Machine-learning estimates for known or invented materials

Na<sub>7</sub>VO<sub>6</sub> (R3, No. 146) | ML-DFT (r2SCAN) | electron band mass 6.9 m_e
Al<sub>14</sub>GaSn<sub>7</sub>Se<sub>29</sub> (Cccm, No. 66) | ML-r2SCAN+rVV10 | electron band mass 3.0 m_e
CaPt4P6 (C2/c) | ML-DFT (r2SCAN) | electron band mass 0.33 m_e
Cs2In2Te3S (C2) | ML-r2SCAN+rVV10 | electron band mass 0.37 m_e
Cs<sub>3</sub>NaS<sub>2</sub> (Ibam, No. 72) | ML-r2SCAN+rVV10 | electron band mass 0.35 m_e
K2ThF6 (Immm) | ML-DFT (r2SCAN) | electron band mass 6.2 m_e
Ag2PuO3 (C2/m) | ML-DFT (r2SCAN) | electron band mass 9.5 m_e
Ca2Nb2O7 (Cmc21) | ML-DFT (r2SCAN) | electron band mass 1.43 m_e